# Neural-network predictions for materials that may not exist

With ML-r²SCAN+rVV10 with HSE06 band edges, we obtain for P-3m1 Sb2Te(0001) on I41/amd HfSiO4(101) (remark: this method failed a lab check) an electron barrier height of 4.65 eV.
Calculations on 2L-SiSnTe with ML-r²SCAN+rVV10 (remark: this method failed a lab check) yield a W_sep of 0.320 J m-2.
Calculations on a (100)-oriented Cd2SiTe4 surface (No. 82) with ML-r²SCAN yield an ionization energy of 5.35 eV.
With ML-HSE06 with spin–orbit coupling, we obtain for In0.1875Al0.8125P/Hg0.25Mg0.75S on ZnSe(001) (remark: this method failed a lab check) a CBM of Hg0.25Mg0.75S relative to In0.1875Al0.8125P of -0.26 eV.